monoclinic Ga2CaP2 [No. 15] / an ML model of an optimally tuned hybrid / estimated band gap 1.29 eV
cubic In5AuS8 [No. 216] / ML-DFT-HSE06 / estimated band gap 0.43 eV
tetragonal In9RbAs8Se2 [No. 115] / ML-DFT-HSE06 / estimated band gap 0.58 eV
rhombohedral lithium niobate [No. 161] / ML-G0W0 with spin-orbit coupling / estimated band gap 5.34 eV